Formula  Theory  Remark  Mean coordination
amorphous Ni$_{69}$B$_{19}$P$_{12}$  ML-DFT-r2SCAN  a learned potential made the glass  11.4